Machine-learning estimates, not calculations

## delafossite PtCoO2(0001)/antiperovskite Sr3BiN(110) interface
estimated r²SCAN+rVV10 results
remark: this method failed a lab check: work of separation
interface separation energy: 2.94 J/m^2

## A15 Cr3Si(110)/tetragonal CoPt(101) interface
estimated r²SCAN+rVV10 results
interface separation energy: 4.55 J/m^2

## P42/mmc PtS(101) on I222 Ag2BaSnS4(001)
estimated r²SCAN+rVV10 results
interface separation energy: 0.89 J/m^2

## Pm-3m TbHg(111) on R-3c Ga2O3(0001)
estimated r²SCAN+rVV10 results
remark: this method failed a lab check: work of separation
interface separation energy: 3.36 J/m^2

## α-Li3N(10-10)/orthorhombic Cd2GeAs4(001) interface
estimated r²SCAN+rVV10 results
interface separation energy: 0.56 J/m^2

## orthorhombic KCuO2(010)/trigonal Pr2O2S(0001) interface
estimated r²SCAN+rVV10 results
interface separation energy: 0.6 J/m^2

## TaN(11-20) (P-62m)/tetragonal BiOBr(001) interface
estimated r²SCAN+rVV10 results
remark: this method failed a lab check: work of separation
interface separation energy: 0.19 J/m^2

## Pt(111) on VC(001) (rock salt structure)
estimated r²SCAN+rVV10 results
remark: this method has passed no lab check, and failed one on pairs that react
work of interfacial separation per unit area: 3.09 J/m^2

## L12 CuAu3(111)/hexagonal Ti(0001) interface
estimated r²SCAN+rVV10 results
interface separation energy: 4.39 J/m^2

## fcc Pt(111)/cubic PtSn2(111) interface
estimated r²SCAN+rVV10 results
interface separation energy: 2.62 J/m^2

## P4/mmm BaNb7O9(001) on P63mc CuI(10-10)
estimated r²SCAN+rVV10 results
remark: this method failed a lab check: work of separation
interface separation energy: 0.63 J/m^2

## Zn(0001) on SrSnO3(001) (orthorhombic perovskite structure)
estimated r²SCAN+rVV10 results
remark: this method failed a lab check: a work of adhesion's change between two substrates
work of interfacial separation per unit area: 1.21 J/m^2

## orthorhombic NbB(010)/tetragonal Ti4O5(001) interface
estimated r²SCAN+rVV10 results
interface separation energy: 3.1 J/m^2

## Pnnm NiSb2(010) on F-43m ZnSe(100)
estimated r²SCAN+rVV10 results
remark: this method failed a lab check: work of separation
interface separation energy: 0.5 J/m^2

## cubic CrN(100)/tetragonal Cu2WS4(001) interface
estimated r²SCAN+rVV10 results
interface separation energy: 0.47 J/m^2

## orthorhombic Ag3Sn(001)/chalcopyrite ZnSnSb2(110) interface
estimated r²SCAN+rVV10 results
remark: this method failed a lab check: work of separation
interface separation energy: 0.92 J/m^2

## Ca(001) on top of C54-type TiSi2(010)
estimated r²SCAN+rVV10 results
remark: this method has passed no lab check, and failed one on pairs that react
work of interfacial separation per unit area: 2.03 J/m^2

## tetragonal Nb4O5(100)/cubic GaP(110) interface
estimated r²SCAN+rVV10 results
remark: this method failed a lab check: work of separation
interface separation energy: 2.08 J/m^2

## I-43d Y2C3(100) on Pmmm KAuO2(010)
estimated r²SCAN+rVV10 results
remark: this method failed a lab check: work of separation
interface separation energy: 1.3 J/m^2

## P6/mmm ThNi2(10-10) on Fddd TiGe2(111)
estimated r²SCAN+rVV10 results
interface separation energy: 3.85 J/m^2

## hexagonal WC(11-20)/tetragonal Mo5Ge3(101) interface
estimated r²SCAN+rVV10 results
interface separation energy: 5.17 J/m^2

## fluorite-type PrH2(111)/cubic YZn(111) interface
estimated r²SCAN+rVV10 results
interface separation energy: 1.58 J/m^2

## Cmcm SrSn(111) on P63/mmc InGaO3(10-10)
estimated r²SCAN+rVV10 results
remark: this method failed a lab check: work of separation
interface separation energy: 1.31 J/m^2

## cubic ZrRh3(110)/tetragonal CoPt(001) interface
estimated r²SCAN+rVV10 results
interface separation energy: 4.52 J/m^2

## orthorhombic HfSi(110)/CrB-type NiB(010) interface
estimated r²SCAN+rVV10 results
interface separation energy: 2.54 J/m^2

## orthorhombic Mo2C(010)/orthorhombic PbBr2(001) interface
estimated r²SCAN+rVV10 results
remark: this method failed a lab check: work of separation
interface separation energy: 1.31 J/m^2

## rhombohedral Ba3As2O8(0001)/tetragonal Rb2HgO2(001) interface
estimated r²SCAN+rVV10 results
interface separation energy: 0.48 J/m^2

## rhombohedral BaSiF6(11-20)/cubic CaO(100) interface
estimated r²SCAN+rVV10 results
interface separation energy: 0.51 J/m^2

## C2/c BiVO4(010) on Pbca HfO2(010)
estimated r²SCAN+rVV10 results
interface separation energy: 2.49 J/m^2

## P42/mnm CoGa3(001) on I4/mmm TaNi2(001)
estimated r²SCAN+rVV10 results
interface separation energy: 3.83 J/m^2

## orthorhombic La3TaO7(100)/rock-salt CdO(100) interface
estimated r²SCAN+rVV10 results
interface separation energy: 1.01 J/m^2

## Pm-3m NbRh3(100) on Pm-3m KTaO3(100)
estimated r²SCAN+rVV10 results
remark: this method failed a lab check: work of separation
interface separation energy: 1.02 J/m^2